{"compound": "tetragonal LuSr₂O₃Br", "space_group": "P4/nmm, No. 129", "method": "ML-r2SCAN shifted to the HSE06 gap", "direct absorption coefficient at 589 nm [per μm]": 0}
{"compound": "Mg2TiIr2", "space_group": "Cmmm", "method": "ML-r2SCAN", "visible light transmittance of a 10 nm film [%]": 19}